Approximate values from a learned model for materials that may not exist

compound  space group  system  theory  remark  result
AlMg<sub>2</sub>AgSe<sub>4</sub>  I-42m, No. 121  chromium substitutional on magnesium  ML-HSE06  further charges may be stable  transition level above valence band (0/-1) 2.3 eV
junction between β-(Al<sub>0.75</sub>Ga<sub>0.25</sub>)<sub>2</sub>O<sub>3</sub> and β-(Al<sub>0.375</sub>Ga<sub>0.625</sub>)<sub>2</sub>O<sub>3</sub>, strained to β-Ga<sub>2</sub>O<sub>3</sub> (010)  -  -  an ML model of a dielectric-dependent hybrid + spin-orbit coupling  this method failed a lab check  hole barrier from the first layer into the second -0.1 eV
NbLiO<sub>2</sub>F<sub>2</sub>  P2<sub>1</sub>/c, No. 14  -  ML-r2SCAN  -  electronic permittivity 3.5
film of Ag(111) on SnO<sub>2</sub>(100), fit 4  -  -  ML-r2SCAN+rVV10  this method failed a lab check  work of separation 1.0 J/m²
Y<sub>2</sub>ZnO<sub>4</sub>  Pnma, No. 62  interstitial hydrogen, growth conditions giving the lowest defect formation energy  ML-r2SCAN with HSE06 band edges  further charges may be stable  formation energy with Fermi level in mid gap 0.5 eV
Ru<sub>4</sub>NdLa<sub>4</sub>Sb<sub>2</sub>Se<sub>2</sub>O<sub>6</sub>  I4/mmm, No. 139  -  ML-PBEsol  -  resistivity at 300 K 41 μΩ cm
SrS (strontium sulphide)  Fm-3m, No. 225  lanthanum substitutional on strontium, growth conditions giving the lowest defect formation energy  ML-r2SCAN+rVV10 with HSE06 band edges  further charges may be stable  formation energy with Fermi level in mid gap -1.1 eV
Ga(010) bonded to TaSi<sub>2</sub>(0001)  -  -  ML-r2SCAN+rVV10  this method failed a lab check  work of separation 2.5 J/m²